Machine-learning estimates (not calculations).

Q: What does ML-r2SCAN give for BaSr2SiO5 (I4/mcm)?
A: The CBM effective mass is 0.71 m₀.

Q: What does ML-r2SCAN+U give for trigonal CrCoCuF<sub>6</sub> (P-31c, no. 163)?
A: The CBM effective mass is 6.8 m₀.